{"formula": "interface between a-Ta0.6Si0.4O2.3 and GaSb", "xc": "ML-r2SCAN with hybrid band edges", "remark": "a learned potential made the glass; this method failed a lab check", "electron barrier [eV]": 1.6}
{"formula": "Sn(100) on a LaOCl(001) (matlockite type) substrate", "xc": "ML-r2SCAN+rVV10", "remark": "this method failed a lab check", "work of separation [J/m²]": 0.3}
{"formula": "orthorhombic CuAlSnS4", "sg": "Imma, orthorhombic", "case": "Al on the Sn site (Al(Sn))", "xc": "ML-HSE06 hybrid DFT", "remark": "further charges may be stable", "transition level above valence band (0/-1) [eV]": 0.1}
{"formula": "monoclinic LaPd3Au", "sg": "P2_1/m, monoclinic", "case": "(100) slab", "xc": "ML-r2SCAN meta-GGA", "work function [eV]": 3.9}